These calculated values have been blurred a little, so none is exact.

In this work, the charge-state transition level (2−/3−) referenced to the VBM for the Al_Hf–Ti_Hf complex in monoclinic hafnium zirconate (Pc, an ordered alloy) (remark: Al_Hf–Ti_Hf can rearrange into a lower defect) at the approximate PBE0 level is 5.10 eV.
Modelling the Sc_Al–Nᵢ complex in wurtzite aluminium nitride (P6₃mc) with approximate HSE06, one finds that the E_b (neutral pair from neutral constituents, isolated defects minus complex) is about 0.35 eV.
The approximate r²SCAN number for the E_b (Pt_Si′ + V_Si′ -> (Pt_Si-V_Si)′′, isolated defects minus complex) of the Pt_Si–V_Si complex in diamond cubic elemental silicon is about 3.8 eV.
Approximate HSE06 | C on O's site next to C on Si's site in alpha-quartz SiO2 (P3221) (remark: C_O–C_Si(-2) has rearranged away from the named sites) | metastable charge-state transition level (−/2−) referenced to the VBM | about 5.99 eV
In the approximate r2SCAN+rVV10 with HSE06 band edges description of monoclinic HfO₂ (10-1) on orthorhombic BeSiN₂ (010), the valence-band edge of HfO₂ above that of BeSiN₂ is about -1.5 eV.
The E_b (neutral pair from neutral constituents, isolated defects minus complex) obtained with approximate HSE06 for the V_Ga–V_P complex in zinc-blende gallium monophosphide (F-43m) (remark: v_Ga can rearrange into a lower defect; v_P can rearrange into a lower defect) is about 3.2 eV.
Method: approximate HSE06; property: E_b (neutral pair from neutral constituents, isolated defects minus complex); structure: the Fᵢ–Fᵢ complex in cubic calcium difluoride (Fm-3m); value: 0.50 eV.
Within the approximate r²SCAN approximation, the E_b (F_O• + Ge_Zr′′ -> (F_O-Ge_Zr)′, isolated defects minus complex) for the F_O–Ge_Zr complex in monoclinic zirconium(IV) oxide takes the value about 0.78 eV.
The predicted upper bound on the 3D migration barrier for diffusion of interstitial Al in rutile titanium(IV) oxide (q=+3), using approximate r²SCAN, is about 1.32 eV.
Within approximate HSE06, the charge-state transition level (4+/2+) under the CBM for the V_O–V_O complex in wurtzite beryllium monoxide (remark: v_O–v_O(+4) may not be converged) comes to 6.90 eV.
Based on approximate HSE06, the E_b (neutral pair from neutral constituents, isolated defects minus complex) for In on Si's site next to Sn on Si's site in diamond cubic Si (Fd-3m) is estimated at -0.02 eV.
The approximate r²SCAN energy change on moving the impurity from the main interface site to a lattice site in the fifth silicon atomic layer for Sb in place of Ge or Si at the interface of Si0.5Ge0.5 on Si(110) (1.19×10¹⁴ per cm²) (remark: the alloy is an ordered stand-in) is -0.06 eV.
System: the N_O–Zr_La complex in hexagonal lanthanum sesquioxide; functional: approximate r²SCAN; charge-state transition level (3+/0) referenced to the VBM: 1.09 eV.
At the approximate r2SCAN+rVV10 level, the work of separation (WoS) for orthorhombic Pd₇Se₄ (010) on a tetragonal TiAl (110) substrate is 3.54 J/m2.
In the case of C in place of Ge or Si at the interface of Ge on Si(110) (1.59×10¹⁴ per cm²), the segregation energy relative to bulk germanium from approximate HSE06 is about -0.25 eV.
